Estimates, from a fitted model

# ML-estimated mean atomic volume [Å³/atom]; ML-estimated room-temperature thermal conductivity [W m⁻¹ K⁻¹]; ML-estimated formation enthalpy [eV/atom]; ML-estimated elastic modulus [gigapascals]
YbNaSeCl₂O₃: 18.39 1.91 -2.17 46.7
Lu3InO6: 13.69 7.7 -3.40 188
Pt₈Ba₉O₂₄: 15.10 2.64 -1.83 97
VS₇: 22.5 2.18 -0.39 22.8
MnAs4: 18.62 3.96 -0.17 154
K2Cd(GeTe3)2: 34.3 0.54 -0.51 22.0
GaBaLiS₃: 23.0 1.65 -1.66 63
Ni₂InTm₄Si₄: 18.40 10.6 -0.81 155